Estimates, from a fitted model

Each compound, then its ML-estimated hardness [HV]
Ta₂GeC₃ is 1838
Ti₀.₁₄₄Hf₀.₀₉₆V₀.₁₇Zr₀.₁₇Mn₀.₁₇Co₀.₁₇Fe₀.₀₈ is 727
Cs3Sr2Br7 is 29.7
Mg₂.₁₉Cr₀.₈₁ is 156
hexagonal SnTi₂N (#194) is 351
Fm-3m In3Co20B6 is 834
CoK₃F₆ is 201
Ta₀.₁V₀.₉C is 3269
CrNb4FeB6 is 2381
LaSi4Ir is 846
In₂O is 183
Ti1.02S1.2Se0.8 is 154
Zr₀.₃Ta₀.₇B is 2475
Ta₀.₆₂Fe₀.₃₈C is 1876
CuN₂O₄ is 205
La4GeS8 is 364
SrIr₂B₀.₈Si₁.₂ is 963
Ti₀.₀₆Nb₀.₉₄C is 2640
BiZnS is 135
cubic CeNbHf (#229) is 197
TaO₀.₀₉₈C₀.₈₈₂ is 2315
Ba₃O₄ is 378
Ni₀.₁₅Rh₀.₈₅ is 118
HfOsGe is 834